Estimates for ideal, clean interfaces

- Ni(100) [Fm-3m]/Cr(100) [Im-3m] stack: surrogate r²SCAN+rVV10 interface separation energy 4.11 J m-2
- CoGe2(110) [Cmce]/PtGe2(010) [Pnnm] stack: surrogate r²SCAN+rVV10 interface separation energy 2.38 J m-2
- Ba3MgNb2O9(10-12) [P-3m1]/Ge(110) [Fd-3m] stack: surrogate r²SCAN+rVV10 interface separation energy 1.08 J m-2
- Cmcm Zr3AlN(021) on P-3m1 TiTe2(0001): surrogate r²SCAN+rVV10 interface separation energy 1.59 J m-2
- Ba2TiSi2O8(100) [P4bm]/Ga2O3(0001) [R-3c] stack: surrogate r²SCAN+rVV10 interface separation energy 1.25 J m-2
- Ti5Si4(001) [P41212]/SrZnO2(101) [Pnma] stack: surrogate r²SCAN+rVV10 (remark: this method failed a lab check: work of separation) interface separation energy 2.41 J m-2
- PtSb(10-10) [P63/mmc]/Co(0001) [P63/mmc] stack: surrogate r²SCAN+rVV10 interface separation energy 2.21 J m-2
- TiB2(10-11) [P6/mmm]/SiC(100) [F-43m] stack: surrogate r²SCAN+rVV10 (remark: this method failed a lab check: work of separation) interface separation energy 5.13 J m-2